YMnTeSe (R3m) by ML-r²SCAN+rVV10 shifted to the HSE06 gap → predicted onset above band gap 0.442 eV
C15H14Br2N2O3 (P-1) by ML-r²SCAN+rVV10 shifted to the HSE06 gap → predicted onset above band gap 0.057 eV
monoclinic PbIF3 (C2/m) by ML-r²SCAN+rVV10 shifted to the HSE06 gap → predicted onset above band gap 0.323 eV
Sr3Nd3Ga4As3O21 (C2/c) by ML-r²SCAN shifted to the HSE06 gap with spin–orbit coupling (remark: 4f levels left out) → predicted onset above band gap 0.362 eV
C13H11N3O3 (Pc) by ML-r²SCAN+rVV10 shifted to the HSE06 gap → predicted onset above band gap 0.051 eV
monoclinic Na2ReGaH6 (Cm) by ML-r²SCAN shifted to the HSE06 gap → predicted onset above band gap 0.285 eV
triclinic Ca3Mg7Cd3H26 (P-1) by ML-r²SCAN shifted to the HSE06 gap → predicted onset above band gap 0.506 eV
monoclinic KVF6 (C2/m) by ML-r²SCAN+rVV10 shifted to the HSE06 gap → predicted onset above band gap 0.080 eV
monoclinic CaSnTeO5 (C2/c) by ML-r²SCAN shifted to the HSE06 gap → predicted onset above band gap 0.395 eV
orthorhombic Ca2ZrTe4 (Pbam) by ML-r²SCAN+rVV10 shifted to the HSE06 gap → predicted onset above band gap 0.353 eV
rhombohedral MgPd(SiO3)2 (R-3) by ML-r²SCAN shifted to the HSE06 gap → predicted onset above band gap 0.060 eV
monoclinic K3TlY2O6 (C2/m) by ML-r²SCAN shifted to the HSE06 gap → predicted onset above band gap 0.254 eV
Fr2CoF5 (Pmmm) by ML-r²SCAN+U shifted to the HSE06 gap → predicted onset above band gap 0.379 eV
monoclinic Ca2FeAl2Si3Se13 (P21/m) by ML-r²SCAN+U shifted to the HSE06 gap → predicted onset above band gap 0.109 eV
triclinic AgPd(IO3)3 (P-1) by ML-r²SCAN shifted to the HSE06 gap → predicted onset above band gap 0.127 eV
cubic Ra2AuP (Fm-3m) by ML-r²SCAN shifted to the HSE06 gap → predicted onset above band gap 0.181 eV
Ac2NiSbPd2F21 (P21) by ML-r²SCAN shifted to the HSE06 gap → predicted onset above band gap 0.073 eV
monoclinic La2IrO6 (P21) by ML-r²SCAN shifted to the HSE06 gap → predicted onset above band gap 0.080 eV
Cs2Li3AlO4 (Ibam) by ML-r²SCAN shifted to the HSE06 gap → predicted onset above band gap 0.352 eV
tetragonal CaVCd2FeF12 (P42nm) by ML-r²SCAN+U shifted to the HSE06 gap → predicted onset above band gap 1.992 eV
tetragonal Cd14GeSe16 (I-42m) by ML-r²SCAN+rVV10 shifted to the HSE06 gap → predicted onset above band gap 0.047 eV
triclinic N15H13BrO5 (P-1) by ML-r²SCAN+rVV10 shifted to the HSE06 gap → predicted onset above band gap 0.059 eV
triclinic La18H28CoN14O2S2 (P-1) by ML-r²SCAN+rVV10 shifted to the HSE06 gap → predicted onset above band gap 0.382 eV
Cs2Li2CeTe4 (C2/m) by ML-r²SCAN+rVV10 shifted to the HSE06 gap → predicted onset above band gap 0.268 eV